Q: What does ML-r2SCAN give for Ba2Sr8Zn (C2/m, No. 12)?
A: The Poisson ratio is 0.273.